A fitted model's guesses for materials that may not exist (not simulated directly).

Compound  Symmetry  Method  Imaginary dielectric function ε_2 (interband only) at 5 eV
Ce5VSbTe9  I4/mmm  ML-r²SCAN+rVV10  9.5
Y2CuZn3  R-3m  ML-r²SCAN  8.00
Y2Cu7Al3  P2/m  ML-r²SCAN  7.75
Hf6Ac3O2As  C2/m  ML-r²SCAN  6.72
Ca4Cr3GaBiAs12  Cmcm  ML-r²SCAN  9.4
Zr2Ti  Pnma  ML-r²SCAN  7.36
MgMnFeCo4Ga  P4/mmm  ML-r²SCAN  6.95
Ca2Ga5Sn5Pd4  P-4  ML-r²SCAN  5.89
TiHgSb12Au8  P-6  ML-r²SCAN  5.16
BaAg2GaSn  I-4m2  ML-r²SCAN  4.69
V2NbPd  Fm-3m  ML-r²SCAN  10.1
Ca4SiB3Pt16  P6/mmm  ML-r²SCAN  5.94
PtInLa4  C2/m  ML-r²SCAN+rVV10  6.61
CoC  Pnma  ML-r²SCAN  10.2
ordered Ba8.5Ca15.5MgGa6  Fd-3m  ML-r²SCAN  2.73
NiRhO2  R-3m  ML-r²SCAN+U  3.47
YCo2Cu2Ag  Imm2  ML-r²SCAN  6.18
AuPd6Al  P-1  ML-r²SCAN  5.28
Ta24Tc3P6WS2  P-62m  ML-r²SCAN  13.0
Mg28Cd3Ga14Pb3  P-3m1  ML-r²SCAN  1.94
ScRhAl2  Cmcm  ML-r²SCAN  8.00
Nd2AlGe6  C2/m  ML-r²SCAN  9.4
Sc3NAl2  P4/mmm  ML-r²SCAN  7.61
La5Y5Zn2Ga2Ge2  I4/mcm  ML-r²SCAN  6.81